ML-HSE06+SOC predicts that AlAs/GaAs0.0625P0.75Sb0.1875, pseudomorphic on GaAs(001) (remark: this method failed a lab check) has a VBO (AlAs − GaAs0.0625P0.75Sb0.1875) of -0.60 eV. ML-r2SCAN+U gives the cesium bismuth iron oxide Cs4BiFeO6 in I-4m2, tetragonal a hole effective mass of 5.9 m₀. ML-r2SCAN+rVV10 gives single-layer PtSe2/ZrC(100) an unrelaxed work of separation W_sep of 0.78 J m-2. ML-r²SCAN gives amorphous Hf55Ti36W9 oxynitride with 31% N (remark: a learned potential made the glass) a DC dielectric constant of 25.7. an ML model of a dielectric-dependent hybrid+SOC predicts that β-(InxGa1−x)2O3 (x = 0.25)/β-(AlxGa1−x)2O3 (x = 0.125), pseudomorphic on β-Ga2O3(010) (remark: this method failed a lab check) has a CBO (β-Al0.25Ga1.75O3 − β-In0.5Ga1.5O3) of 0.75 eV. ML-r²SCAN predicts that the La-Cu compound La7Cu3 in P63mc, hexagonal has a plasma frequency of 1.68 eV. ML-r²SCAN gives the terbium palladium platinum boride TbPd2PtB in P2/m, monoclinic a room-temperature resistivity of 21.2 uOhm cm. ML-r²SCAN predicts that GaRa2SbSe5(010) surface in Cmc21, orthorhombic has an IP of 5.22 eV. ML-r2SCAN+rVV10 with HSE06 band edges predicts that tetragonal CdSiAs2(110) with an orthorhombic NiSi(001) overlayer (remark: this method failed a lab check) has a barrier height ΦBn of 0.75 eV. ML-r²SCAN predicts that a (1-20)-oriented surface of lutetium hafnium oxide Lu4Hf3O12 in P-1, triclinic (from the bulk band edges) has an IP of 6.66 eV. ML-r2SCAN+rVV10 gives BL MnAsSe3 (remark: this method failed a lab check) an ideal work of separation of 0.287 J m-2. ML-HSEsol predicts that Mg2HgTe3 in Cc has a total (electronic + ionic) dielectric constant of 10.0. ML-DD-RSH-CAM predicts that F on S's site in Nb2S9 in P-1 (remark: further charges may be stable) has a (0/−) CTL above the VBM of 0.78 eV. ML-r²SCAN gives the Y-Pt-Zn compound Y3Pt2Zn3 in P-4, tetragonal a room-temperature resistivity of 69 uOhm cm. ML-r2SCAN+rVV10 predicts that monolayer WSe2 on Fe(100) has an unrelaxed work of separation W_sep of 0.95 J m-2. ML-r2SCAN+rVV10 gives cubic GaAs(110)/γ-AgI(110) (remark: this method failed a lab check) a work of separation W_sep of 0.40 J m-2. ML-r2SCAN+rVV10 predicts that the cesium bismuth selenide CsBiSe2 in C2/c, monoclinic has an estimated E_gap of 1.72 eV. ML-HSE06 gives O-site N in calcium tin oxide Ca2Sn3O8 in R-3m, rhombohedral (remark: further charges may be stable) a (+/0) CTL above the VBM of 1.01 eV. an ML model of a dielectric-dependent hybrid+SOC gives NaxAg1−xNbO3 (x = 0.5)/AgNbO3, pseudomorphic on GdScO3(001) (remark: this method failed a lab check) a VBO (Na0.5Ag0.5NbO3 − AgNbO3) of -0.18 eV. ML-r2SCAN+rVV10 predicts that SnGeH32C26 in C2/m, monoclinic has a hole effective mass of 4.8 m₀. ML-r²SCAN gives As4Ge3Li6S42Zn3 in P21/c, monoclinic a total (electronic + ionic) dielectric constant of 7.3. ML-r2SCAN+rVV10 predicts that the Ir(111)/MoSi2(001) interface (remark: this method failed a lab check) has a work of separation W_sep of 4.96 J m-2. ML-r²SCAN gives the (110) surface of Ga9CuPd3Au3 in Pmm2 an electron work function of 4.46 eV. ML-r²SCAN predicts that an isolated Sc solute atom in omega-phase titanium has a ΔH_sol (elemental solute reference) of 0.42 eV. ML-r²SCAN gives the lead hafnium titanium oxide Pb3Hf2TiO9 in Pmc21, orthorhombic an estimated E_gap of 2.91 eV. ML-r2SCAN+rVV10 gives BL SnSeS3 (remark: this method failed a lab check) an ideal work of separation of 0.255 J m-2. an ML model of the study of adsorption in HSE06 (starting from r2SCAN+rVV10's structures) predicts that a (-112)-oriented surface of actinium lanthanum gallium nitride Ac2La5Ga3N7 in P1, triclinic has an adsorption energy E_ads of H at the HSE06 level of -0.84 eV. ML-r²SCAN gives an OsBa gate electrode on a-SiO2 (remark: a learned potential made the glass) an unrelaxed work of separation of 2.08 J m-2. ML-r²SCAN predicts that the titanium beryllium boride Ti2BeB3 in Imma, orthorhombic has a room-temperature resistivity of 10.5 uOhm cm. ML-r2SCAN+rVV10 predicts that a (001)-oriented surface of mercury tin sulfide HgSnS in P21/m, monoclinic has a surface energy γ of 0.27 J m-2. ML-r²SCAN gives the (100) surface of LaAsO4 in I41/amd an IP of 7.38 eV. ML-r2SCAN+rVV10 with HSE06 band edges gives single-layer MoSe2/Cu(111) (remark: this method failed a lab check) a barrier height ΦBn of 0.60 eV.